Estimates, from a fitted model

Columns: ML-estimated incompressibility [GPa]; ML-estimated highest Γ-point phonon frequency [cm-1]; ML-estimated thermal conductivity [W/(cm K)]; ML-estimated polycrystalline shear modulus [GPa]; ML-estimated formation enthalpy [eV/atom]
Ni2Mo3Si0.7N0.3 = 280 486 0.105 120 -0.29
MgOY3 = 75 351 0.207 52 -1.4
Mg13Rh3 = 61 327 0.277 31.3 -0.26
As2Mg = 41 313 0.0398 19.6 -0.41
Pr2Sc (#194) = 36 164 0.088 18.4 -0.09
CCs2Te = 12 905 0.0093 5.1 -0.54
AlBeGeN3 = 200 858 0.216 139 -1.1
Sb3Zr (#12) = 77 203 0.113 40.7 -0.53